Estimated by a model fitted to DFT

Task: estimate the ML-estimated HSE06 result for a F_O substitution next to a tin atom occupying an aluminum site in alpha-Al2O3 (space group R-3c) (remark: shallow levels aren't counted).
Answer: thermodynamic charge transition level (-2/-4) from the valence band 8.02 eV

Q: What does estimated HSE06 give for a vacancy on the O sublattice with a single Y atom replacing Ga as its nearest neighbour in monoclinic Ga2O3 (remark: shallow levels aren't counted)?
A: The +2/0 level relative to the VBM is 2.87 eV.

Q: What does ML-estimated HSE06 give for the Sb_Al-Sc_Al pair in 2H-AlN (remark: shallow levels aren't counted)?
A: The thermodynamic -1/-2 level above the valence band is 5.3 eV.

Task: estimate the ML-estimated HSE06 result for an aluminum atom occupying a hafnium site paired with copper in place of one hafnium atom in monoclinic HfO2 (space group P21/c) (remark: shallow levels aren't counted).
Answer: -3/-4 level relative to the VBM 3.42 eV